* Ca2Rh3PdSb4 in P21: ML-r2SCAN plasma frequency 3.52 eV
* Y4Te3 in I-43d: ML-r2SCAN+rVV10 plasma frequency 1.55 eV